# ML estimates for known or invented materials (not first-principles results)

With ML-DFT (r2SCAN), we obtain for In$_{8}$Nb$_{6}$O$_{27}$F (space group P1) a shear-wave speed c$_{s}$ of 3.19 km/s.

Calculations on HgCd$_{2}$BeTe$_{4}$ (space group P$\bar{4}$m2) with ML-hybrid DFT (HSE06) yield a predicted minimum direct band gap of 1.53 eV.